# Surrogate-model predictions for known or invented materials (not first-principles results)

Calculations on C16H16N6O12 in P-1 with ML-r2SCAN+rVV10 yield a B0 of 19.2 GPa. With ML-r2SCAN+rVV10, we obtain for Gd2Na2O7 in Fd-3m a B0 of 101 GPa. Calculations on FSeY in P3m1 with ML-r2SCAN+rVV10 yield a B0 of 70 GPa. Calculations on Al2Ca6Ge2Sb3Se11 in P1 with ML-r2SCAN+rVV10 yield a B0 of 41.9 GPa. Calculations on Be3CuNi3B in P4/nbm with ML-DFT (r2SCAN) yield a B0 of 192 GPa. With ML-DFT-PBEsol, we obtain for Ge2La3S16Sc6Y9 in P-62m a B0 of 92 GPa. Calculations on B3Ni10Ru in Fm-3m with ML-DFT (r2SCAN) yield a B0 of 244 GPa. Calculations on SrMg4Si3 in P4/mmm with ML-r2SCAN+rVV10 yield a B0 of 58 GPa.